Estimates for ideal, clean interfaces

Crystal, Functional, Remark, Ideal work of separation [J/m2]
Mg(0001) on a KCl(110) substrate, surrogate r²SCAN+rVV10, this method failed a lab check: a work of adhesion's change between two substrates, 0.29
WB(001) on TaON(100), surrogate r²SCAN+rVV10, this method failed a lab check: work of separation, 1.64
CaSb2O6(10-12) on CdCN2(01-12), surrogate r²SCAN+rVV10, -, 0.89
WSi2(001) on hexagonal CdSe(10-10), surrogate r²SCAN+rVV10, this method failed a lab check: work of separation, 1.01
P4/mmm FePd(001) on I4/mcm Ni2B(110), surrogate r²SCAN+rVV10, -, 4.84
Co2AlSi2(0001) on CdTe(100), surrogate r²SCAN+rVV10, this method failed a lab check: work of separation, 0.62
ZrNi3(10-10) on LuTaO4(11-1), surrogate r²SCAN+rVV10, this method failed a lab check: work of separation, 1.38
MnPt(001) on HfIr3(111), surrogate r²SCAN+rVV10, -, 4.68
RuAl(110) on a Nb2O5(100) substrate, surrogate r²SCAN+rVV10, this method failed a lab check: a work of adhesion's change between two substrates, 1.49
CoSi2(111) on Ti3O(0001), surrogate r²SCAN+rVV10, -, 4.32
monoclinic MoO2(010) on BiTaO4(010), surrogate r²SCAN+rVV10, this method failed a lab check: work of separation, 0.55
Fm-3m PaN(100) on P4/mmm CuAu(110), surrogate r²SCAN+rVV10, -, 2.64
Bi2GeO5(110) on monoclinic Al2O3(100), surrogate r²SCAN+rVV10, -, 1.11
Im-3m Cr(110) on P4/mmm MnPt(110), surrogate r²SCAN+rVV10, -, 4.22
CrB(010) on Al5C3N(0001), surrogate r²SCAN+rVV10, this method failed a lab check: work of separation, 3.08
Fm-3m NaCl(110) on Cmcm InI(001), surrogate r²SCAN+rVV10, -, 0.29